Properties predicted by machine learning:

With ML-r2SCAN+rVV10, we obtain for single-layer BiOBr contacted by Ta(100) an ideal work of separation (unrelaxed) of 0.9 J m-2.
With ML-r2SCAN+rVV10, we obtain for single-layer SnO contacted by Al(110) an ideal work of separation (unrelaxed) of 0.6 J m-2.
With ML-r2SCAN+rVV10, we obtain for single-layer MoSSe (Se side down) contacted by Au(100) an ideal work of separation (unrelaxed) of 0.7 J m-2.
Calculations on monolayer BiOI on PdTe2 with ML-r2SCAN+rVV10 yield an ideal work of separation (unrelaxed) of 0.2 J m-2.